Machine-learning estimates

compound & theory & remark & result \\
\hline
AlAs$_{1-x}$P$_x$ (x = 0.875)/In$_x$Ga$_{1-x}$P (x = 0.25) on a (001) GaAs substrate & ML-HSE06+SOC & this method failed a lab check & ΔE$_v$ (AlAs$_{0.125}$P$_{0.875}$ relative to In$_{0.25}$Ga$_{0.75}$P) -0.5 eV \\
In$_{0.375}$Ga$_{0.625}$As$_{0.25}$Sb$_{0.75}$/In$_{0.5}$Al$_{0.5}$As$_{0.4375}$Sb$_{0.5625}$ on a (001) In$_{0.1875}$Ga$_{0.8125}$Sb substrate & ML-HSE06+SOC & this method failed a lab check & ΔE$_v$ (In$_{0.375}$Ga$_{0.625}$As$_{0.25}$Sb$_{0.75}$ relative to In$_{0.5}$Al$_{0.5}$As$_{0.4375}$Sb$_{0.5625}$) 0.3 eV \\
In$_x$Ga$_{1-x}$As (x = 0.4375)/GaAs$_{1-x}$P$_x$ (x = 0.1875) on a (001) GaAs substrate & ML-HSE06+SOC & this method failed a lab check & ΔE$_v$ (In$_{0.4375}$Ga$_{0.5625}$As relative to GaAs$_{0.8125}$P$_{0.1875}$) 0.2 eV \\
Al$_x$Ga$_{1-x}$As (x = 0.375)/Al$_{0.625}$Ga$_{0.375}$As$_{0.75}$P$_{0.25}$ on a (110) GaAs substrate & ML-HSE06+SOC & this method failed a lab check & ΔE$_v$ (Al$_{0.375}$Ga$_{0.625}$As relative to Al$_{0.625}$Ga$_{0.375}$As$_{0.75}$P$_{0.25}$) 0.2 eV \\
In0.125Al0.875Sb/AlAs0.625Sb0.375 on ZnTe(001) & ML-HSE06+SOC & this method failed a lab check & ΔE$_v$ (In$_{0.125}$Al$_{0.875}$Sb relative to AlAs$_{0.625}$Sb$_{0.375}$) 0.4 eV \\
In0.1875Ga0.8125As0.6875Sb0.3125/AlAs0.6875Sb0.3125 on GaAs(001) & ML-HSE06+SOC & this method failed a lab check & ΔE$_v$ (In$_{0.1875}$Ga$_{0.8125}$As$_{0.6875}$Sb$_{0.3125}$ relative to AlAs$_{0.6875}$Sb$_{0.3125}$) 0.5 eV \\
gallium phosphide/Al$_{0.875}$Ga$_{0.125}$As$_{0.5625}$P$_{0.4375}$ on a (001) In$_{0.28}$Al$_{0.72}$As substrate & ML-HSE06+SOC & this method failed a lab check & ΔE$_v$ (GaP relative to Al$_{0.875}$Ga$_{0.125}$As$_{0.5625}$P$_{0.4375}$) 0.4 eV \\
GaAs0.1875Sb0.8125/GaP0.5625Sb0.4375 on InAs0.375P0.625(001) & ML-HSE06+SOC & this method failed a lab check & ΔE$_v$ (GaAs$_{0.1875}$Sb$_{0.8125}$ relative to GaP$_{0.5625}$Sb$_{0.4375}$) 0.2 eV \\
In$_x$Al$_{1-x}$P (x = 0.3125)/In$_{0.1875}$Al$_{0.8125}$As$_{0.4375}$Sb$_{0.5625}$ on a (001) In$_{0.81}$Al$_{0.19}$As substrate & ML-HSE06+SOC & this method failed a lab check & ΔE$_v$ (In$_{0.3125}$Al$_{0.6875}$P relative to In$_{0.1875}$Al$_{0.8125}$As$_{0.4375}$Sb$_{0.5625}$) -0.5 eV \\
In0.625Ga0.375Sb/In0.125Ga0.875Sb on InAs0.75Sb0.25(001) & ML-HSE06+SOC & this method failed a lab check & ΔE$_v$ (In$_{0.625}$Ga$_{0.375}$Sb relative to In$_{0.125}$Ga$_{0.875}$Sb) 0.1 eV \\
In$_{0.1875}$Ga$_{0.8125}$As$_{0.1875}$P$_{0.8125}$/In$_x$Ga$_{1-x}$P (x = 0.3125) on a (001) GaAs substrate & ML-HSE06+SOC & this method failed a lab check & ΔE$_v$ (In$_{0.1875}$Ga$_{0.8125}$As$_{0.1875}$P$_{0.8125}$ relative to In$_{0.3125}$Ga$_{0.6875}$P) 0.1 eV \\
ZnSe$_{1-x}$Te$_x$ (x = 0.3125)/Si$_{1-x}$Ge$_x$ (x = 0.5) on a (001) Si substrate & ML-HSE06+SOC & this method failed a lab check & ΔE$_v$ (ZnSe$_{0.6875}$Te$_{0.3125}$ relative to Si$_{0.5}$Ge$_{0.5}$) -0.4 eV \\
In$_x$Al$_{1-x}$P (x = 0.1875)/gallium on a (001) GaP substrate & ML-HSE06+SOC & this method failed a lab check & ΔE$_v$ (In$_{0.1875}$Al$_{0.8125}$P relative to Ga) -1.3 eV \\
In$_x$Ga$_{1-x}$Sb (x = 0.0625)/Hg$_x$Mg$_{1-x}$Se (x = 0.25) on a (001) In$_{0.0625}$Ga$_{0.9375}$As substrate & ML-HSE06+SOC & this method failed a lab check & ΔE$_v$ (In$_{0.0625}$Ga$_{0.9375}$Sb relative to Hg$_{0.25}$Mg$_{0.75}$Se) 2.1 eV \\
In$_{0.8125}$Al$_{0.0625}$Ga$_{0.125}$Sb/In$_x$Al$_{1-x}$Sb (x = 0.8125) on a (001) In$_{0.8125}$Ga$_{0.1875}$Sb substrate & ML-HSE06+SOC & this method failed a lab check & ΔE$_v$ (In$_{0.8125}$Al$_{0.0625}$Ga$_{0.125}$Sb relative to In$_{0.8125}$Al$_{0.1875}$Sb) 0.1 eV \\
gallium arsenide/In$_{0.0625}$Al$_{0.9375}$As$_{0.625}$P$_{0.375}$ on a (110) MgS$_{0.5}$Te$_{0.5}$ substrate & ML-HSE06+SOC & this method failed a lab check & ΔE$_v$ (GaAs relative to In$_{0.0625}$Al$_{0.9375}$As$_{0.625}$P$_{0.375}$) 0.6 eV \\
In$_{0.25}$Al$_{0.1875}$Ga$_{0.5625}$As/Si$_{1-x}$Sn$_x$ (x = 0.875) on a (001) InP substrate & ML-HSE06+SOC & this method failed a lab check & ΔE$_v$ (In$_{0.25}$Al$_{0.1875}$Ga$_{0.5625}$As relative to Si$_{0.125}$Sn$_{0.875}$) -0.8 eV \\
AlP$_{1-x}$Sb$_x$ (x = 0.3125)/In$_{0.5}$Al$_{0.25}$Ga$_{0.25}$P on a (001) InP substrate & ML-HSE06+SOC & this method failed a lab check & ΔE$_v$ (AlP$_{0.6875}$Sb$_{0.3125}$ relative to In$_{0.5}$Al$_{0.25}$Ga$_{0.25}$P) 0.3 eV \\
In$_x$Ga$_{1-x}$As (x = 0.6875)/In$_x$Ga$_{1-x}$Sb (x = 0.125) on a (001) InAs substrate & ML-HSE06+SOC & this method failed a lab check & ΔE$_v$ (In$_{0.6875}$Ga$_{0.3125}$As relative to In$_{0.125}$Ga$_{0.875}$Sb) -0.6 eV \\
Al$_x$Ga$_{1-x}$N (x = 0.375)/gallium phosphide on a (0001) GaN substrate & ML-HSE06+SOC & this method failed a lab check & ΔE$_v$ (Al$_{0.375}$Ga$_{0.625}$N relative to GaP) -0.9 eV \\
AlAs$_{1-x}$P$_x$ (x = 0.1875)/AlAs$_{1-x}$P$_x$ (x = 0.5) on a (001) Si$_{0.4375}$Ge$_{0.5625}$ substrate & ML-HSE06+SOC & this method failed a lab check & ΔE$_v$ (AlAs$_{0.8125}$P$_{0.1875}$ relative to AlAs$_{0.5}$P$_{0.5}$) 0.2 eV \\
aluminum phosphide/indium arsenide on a (001) InP substrate & ML-HSE06+SOC & this method failed a lab check & ΔE$_v$ (AlP relative to InAs) -0.8 eV \\
Al0.875Ga0.125As/AlAs0.6875P0.3125 on GaAs(001) & ML-HSE06+SOC & this method failed a lab check & ΔE$_v$ (Al$_{0.875}$Ga$_{0.125}$As relative to AlAs$_{0.6875}$P$_{0.3125}$) 0.2 eV \\
In$_x$Ga$_{1-x}$As (x = 0.625)/In$_{0.1875}$Al$_{0.8125}$As$_{0.875}$Sb$_{0.125}$ on a (001) InP substrate & ML-HSE06+SOC & this method failed a lab check & ΔE$_v$ (In$_{0.625}$Ga$_{0.375}$As relative to In$_{0.1875}$Al$_{0.8125}$As$_{0.875}$Sb$_{0.125}$) 0.2 eV \\
magnesium sulfide/Al$_{0.25}$Ga$_{0.75}$As$_{0.625}$Sb$_{0.375}$ on a (001) InP substrate & ML-HSE06+SOC & this method failed a lab check & ΔE$_v$ (MgS relative to Al$_{0.25}$Ga$_{0.75}$As$_{0.625}$Sb$_{0.375}$) -2.4 eV \\
In$_x$Ga$_{1-x}$As (x = 0.125)/In$_{0.4375}$Ga$_{0.5625}$As$_{0.75}$Sb$_{0.25}$ on a (001) ZnSe substrate & ML-HSE06+SOC & this method failed a lab check & ΔE$_v$ (In$_{0.125}$Ga$_{0.875}$As relative to In$_{0.4375}$Ga$_{0.5625}$As$_{0.75}$Sb$_{0.25}$) -0.5 eV \\
gallium phosphide/In$_{0.4375}$Ga$_{0.5625}$As$_{0.1875}$P$_{0.8125}$ on a (001) AlAs$_{0.5}$P$_{0.5}$ substrate & ML-HSE06+SOC & this method failed a lab check & ΔE$_v$ (GaP relative to In$_{0.4375}$Ga$_{0.5625}$As$_{0.1875}$P$_{0.8125}$) -0.1 eV \\
In$_x$Al$_{1-x}$P (x = 0.6875)/In$_x$Al$_{1-x}$As (x = 0.0625) on a (001) GaAs substrate & ML-HSE06+SOC & this method failed a lab check & ΔE$_v$ (In$_{0.6875}$Al$_{0.3125}$P relative to In$_{0.0625}$Al$_{0.9375}$As) -0.1 eV \\
In0.4375Ga0.5625As/In0.625Al0.375As0.875P0.125 on GaAs(110) & ML-HSE06+SOC & this method failed a lab check & ΔE$_v$ (In$_{0.4375}$Ga$_{0.5625}$As relative to In$_{0.625}$Al$_{0.375}$As$_{0.875}$P$_{0.125}$) 0.2 eV \\
InP/AlAs0.4375P0.3125Sb0.25 on InP(001) & ML-HSE06+SOC & this method failed a lab check & ΔE$_v$ (InP relative to AlAs$_{0.4375}$P$_{0.3125}$Sb$_{0.25}$) -0.3 eV \\
In$_{0.8125}$Ga$_{0.1875}$As$_{0.5}$P$_{0.5}$/In$_{0.6875}$Al$_{0.3125}$As$_{0.5625}$Sb$_{0.4375}$ on a (001) GaSb substrate & ML-HSE06+SOC & this method failed a lab check & ΔE$_v$ (In$_{0.8125}$Ga$_{0.1875}$As$_{0.5}$P$_{0.5}$ relative to In$_{0.6875}$Al$_{0.3125}$As$_{0.5625}$Sb$_{0.4375}$) -0.3 eV \\
AlAs$_{1-x}$P$_x$ (x = 0.1875)/In$_x$Al$_{1-x}$As (x = 0.375) on a (001) GaP substrate & ML-HSE06+SOC & this method failed a lab check & ΔE$_v$ (AlAs$_{0.8125}$P$_{0.1875}$ relative to In$_{0.375}$Al$_{0.625}$As) -0.5 eV \\